# Surrogate-model predictions for possibly hypothetical materials (not calculations)

ML-r²SCAN run on NiCu7 [Fm-3m] finished: elastic constant (C12) = 148 GPa
ML-r²SCAN run on Er(TeO3)Cl [Pnma] finished: elastic constant (C12) = 15 GPa
ML-r²SCAN run on YRhNi4 [Cmmm] finished: elastic constant (C12) = 117 GPa
ML-r²SCAN run on CaMnRuO6 [P-3] finished: elastic constant (C12) = 119 GPa
ML-r²SCAN run on SnV3O6 [P63/mcm] finished: elastic constant (C12) = 119 GPa
ML-r²SCAN run on VW2Mo [F-43m] finished: elastic constant (C12) = 179 GPa
ML-r²SCAN run on BaAl6VAg4 [P6/mmm] finished: elastic constant (C12) = 50 GPa
ML-r²SCAN run on SrHg3 [P63/mmc] finished: elastic constant (C12) = 35 GPa